Within ML-DFT (r2SCAN), Pd2TaMg(111) (Fm-3m) is found to have a work function φ of 4.0 eV.

Within ML-DFT (r2SCAN), CaRh2O4 (Cmcm) is found to have a shear modulus G of 82 GPa.

A neutral selenium vacancy (V(Se)) in In2GeSe5 (C222_1) (Se-rich) was studied in ML-r2SCAN+rVV10, where its E_form equals 1.3 eV.

Within ML-r2SCAN with HSE06 band edges, tellurium-site antimony (Sb(Te)) in SrSnTeO6 (P312) (remark: further charges may be stable) is found to have an acceptor ionization energy (0/-1) of 1.7 eV.